Properties predicted by machine learning for possibly hypothetical materials:

We ran ML-HSE06 on ordered In0.5Ga0.25Al0.25P [P2221] and found that its predicted band gap E_g is 2.15 eV.
When Mg3PbTi8F40 [Cm] is calculated with ML-PBE0, the high-frequency dielectric constant is 2.19.
We ran ML-r2SCAN on Sr4NiIn [P-1] and found that its bulk modulus B is 20.8 GPa.
We ran ML-r²SCAN+rVV10 on C15H8BrFO2 [P-1] and found that its hole effective mass m_p* is 7.0 m₀.
When NdEuCuS3 [Pnma] is calculated with ML-HSE06+D3 (remark: 4f levels left out), the predicted band gap E_g is 1.26 eV.
We ran ML-r²SCAN with HSE06's shift on amorphous Ba0.39Si0.39Al0.22Ox (remark: a learned potential made the glass; this method failed a lab check) and found that its predicted band gap energy by the Tauc method is 5.87 eV.
We ran ML-r²SCAN+rVV10 on SnS(121) surface [P42/m] and found that its E_vac − E_VBM is 5.10 eV.
We ran ML-HSE06 with spin–orbit coupling on InAs/Si on Si0.375Ge0.625(001) (remark: this method failed a lab check) and found that its hole barrier from InAs into Si is 0.57 eV.
We ran ML-r2SCAN on Sr2AlOs2RhO12 [Cm] and found that its ΔE_f is -1.90 eV/atom.
When Ba5GdBiAl(BNO2)(BO3)5 [P1] is calculated with ML-r2SCAN, the predicted band gap E_g is 3.39 eV.
We ran ML-r²SCAN+rVV10 on P63/mmc Ti(0001) on P-6m2 LiPd(10-10) (remark: this method failed a lab check) and found that its ideal work of separation (W_sep) is 4.36 J m⁻².
We ran ML-r2SCAN on the (10-1) surface of La2Ti2O7 [C2/m] and found that its surface energy per unit area is 0.88 J m⁻².
When ThW2Si2C [P4/mmm] is calculated with ML-r²SCAN+rVV10, the modulus of rigidity is 125 GPa.
We ran ML-r²SCAN+rVV10 on amorphous Sb52Al4Se44 (remark: a learned potential made the glass) and found that its formation energy is -0.16 eV/atom.
We ran ML-r2SCAN on ordered Ga2Ge0.25Si1.75O7 [P1] and found that its predicted band gap E_g is 4.42 eV.
When WSi/a-HfSiO4 is calculated with ML-r2SCAN (remark: a learned potential made the glass; this method failed a lab check), the gate electrode EWF is 4.41 eV.
When a dilute solid solution of germanium in Zr [P63/mmc] is calculated with ML-r2SCAN, the solution energy relative to the elemental solute is -1.07 eV.
When the In0.3125Ga0.6875As0.1875Sb0.8125/Al0.8125Ga0.1875As0.125Sb0.875 interface, strained to InP (001) is calculated with ML-HSE06 with spin–orbit coupling (remark: this method failed a lab check), the hole barrier from In0.3125Ga0.6875As0.1875Sb0.8125 into Al0.8125Ga0.1875As0.125Sb0.875 is 0.43 eV.
When Ag(001) on ZnTiO3(0001) (ilmenite structure) is calculated with ML-r²SCAN+rVV10 with HSE06 band edges, the Schottky barrier Φ_n is 2.00 eV.
We ran ML-HSE06 on NSe2 [P1] and found that its predicted band gap E_g is 1.81 eV.
We ran ML-r2SCAN on amorphous SiO2/HfO2 with an oxide layer of 50% Sc and 50% Ti (remark: a learned potential made the glass; this method failed a lab check; the HfO2 is largely crystalline) and found that its threshold voltage shift ΔV_th is -0.070 V.
We ran ML-HSE06 with spin–orbit coupling on In0.75Al0.1875Ga0.0625As/In0.25Al0.25Ga0.5As on InAs(001) (remark: this method failed a lab check) and found that its hole barrier from In0.75Al0.1875Ga0.0625As into In0.25Al0.25Ga0.5As is -0.16 eV.
When Nb5O4(312) surface [I4/m] is calculated with ML-r2SCAN, the DFT-r2SCAN adsorption energy of atomic hydrogen is -0.82 eV.
When Fe3AlO(211) surface [Pm-3m] is calculated with ML-PBEsol, the surface energy per unit area is 1.94 J m⁻².